Cr2MgPbO8 (P-3m1, no. 164); ML-r²SCAN; r2SCAN-calculated ε_inf 3.96
P63cm GdInO3(10-10) on P42/mnm TiO2(100); ML-r2SCAN+rVV10 (remark: this method failed a lab check); W_sep 1.25 J/m2
Cu5Al2Si(111) surface (P4/mmm, no. 123); ML-r²SCAN; WF 4.57 eV
AlLaN2 (Pna2_1, no. 33), point defect Ho_La, at the defect's most favorable μ limit; ML-r2SCAN with HSE06 band edges (remark: further charges may be stable); defect formation energy at mid-gap 0.26 eV
HfMg3O5 (Pmn2_1, no. 31); ML-r2SCANh; low-frequency dielectric constant 19.1
VLa3S4 (P63/mmc); ML-r2SCAN+rVV10; bulk modulus K 84 GPa
orthorhombic InS (010) on rock-salt LiI (100); ML-r2SCAN+rVV10 with HSE06 band edges; barrier height for holes going from InS to LiI 0.22 eV
GaFe3Nb2(10-12) surface (P6_3/mmc, no. 194); ML-r²SCAN; WF 3.93 eV